# Neural-network predictions for real and hypothetical materials (not simulated directly)

1. AlSn/a-HfO2 gate stack: ML-DFT (r2SCAN) (remark: a learned potential made the glass) W_sep (unrelaxed) 1.55 J/m^2